Estimates for ideal, clean interfaces

Pm-3m FeNi3(100) on P-6m2 NbN(10-10) / ML-predicted r²SCAN+rVV10 / ideal work of separation 3.5 J/m²
cubic V$_3$Ge(111)/cubic Fe(111) / ML-predicted r²SCAN+rVV10 / ideal work of separation 5.5 J/m²
Ni(001) on TiSi2(001) (C54 structure) / ML-predicted r²SCAN+rVV10 (remark: this method has passed no lab check, and failed one on pairs that react) / ideal work of separation 5.1 J/m²
A-type Nd$_2$O$_3$(0001)/hexagonal ZnS(0001)B / ML-predicted r²SCAN+rVV10 / ideal work of separation 1 J/m²